# Values estimated by a neural network (not first-principles results)

formula	symmetry	method	remark	result
Co2 Nb1 Pd1	R3̄m	ML-r2SCAN	-	plasma frequency ωp 2.66 eV
Bi1 Ga1 Se3	Ama2	ML-r2SCAN	-	average lattice thermal conductivity κL at room temperature without isotope scattering (Boltzmann transport equation, r2SCAN) 1.31 W/mK
Mg8PdSn2	Immm	ML-r2SCAN	-	formation energy per atom -0.22 eV atom⁻¹
Mg1 O4 Si1 Sr1	P1	ML-r2SCAN+U	without LO-TO splitting	highest Γ-point phonon frequency 993 cm-1